triclinic Li₃TaBeSiO₇ (space group P1̄); ML-r²SCAN; electron effective mass 3.0 electron masses
Cu2GeTeS2 (space group Imm2), Ni on Cu's site; an ML model of the study of a defect (r2SCAN, against HSE06's band edges) (remark: further charges may be stable); defect's formation energy in mid-gap, under the growth that favours it 0.68 eV
a-TaMo (atomic ratio Ta:Mo = 63:37, 2.598 g/cm3); ML-r²SCAN (remark: a learned potential made the glass); static dielectric constant 17.8
trigonal BaSe₄O₉ (space group P321); ML-r²SCAN; mean linear thermal expansion at 300 K 18.2 ppm/K
amorphous zirconia with a crystalline Nb₃Cu metal gate, with 4.5 interfacial O atoms per nm²; ML-r²SCAN (remark: a learned potential made the glass; this method failed a lab check); effective work function 3.85 eV
YPt7Ge2 (space group I4/mmm), (411) surface; ML-r²SCAN; surface energy 1.51 J/m²
elpasolite Rb₂NaBiF₆, Fᵢ migration, ion charge: -1, path: the easiest; ML-r2SCAN on a learned potential's paths; migration barrier 0.29 eV
trigonal La₅Sc₄Mn₃Si₄ (space group P3m1), Mn_Si + Si_Mn antisite pair, charge: 0; ML-r²SCAN; energy to exchange two nearby atoms 0.75 eV
trigonal Ni₆CoTi₂ (space group P3̄m1); ML-r²SCAN; plasma frequency 2.82 eV
tetragonal La₅Co₂Au (space group I4/mcm), Laᵢ migration, path: the easiest; ML-r2SCAN on a learned potential's paths; migration barrier 0.20 eV
monoclinic BaCuScF₇ (space group C2/c), Cu_Sc + Sc_Cu antisite pair, charge: 0; ML-r²SCAN; energy to exchange two nearby atoms 0.67 eV
Ga2IrLa5 (space group C2/c), (22-1) surface; ML-r²SCAN; surface energy 0.80 J/m²
triclinic aluminum orthovanadate (space group P1̄), Cu atom occupying a vanadium lattice site; ML-r2SCAN with HSE06 band edges (remark: further charges may be stable); transition level above valence band (+1/0) 1.40 eV
cubic La₃Au₃Bi₄ (space group I4̄3d), Gd atom occupying a La lattice site, at the allowed chemical potentials that minimize its formation energy; ML-r2SCAN+rVV10 with HSE06 band edges (remark: further charges may be stable); formation energy with Fermi level in mid gap -0.03 eV
P-3m1 Nd2O3(0001) on P21/c LaVO4(010); ML-r2SCAN+rVV10 (remark: this method failed a lab check); work of separation 1.20 J/m²
cubic HgCd₇Te₈ (space group F4̄3m), H in an interstitial position, at the allowed chemical potentials that minimize its formation energy; ML-r2SCAN+rVV10 with HSE06 band edges (remark: further charges may be stable); formation energy with Fermi level in mid gap 1.70 eV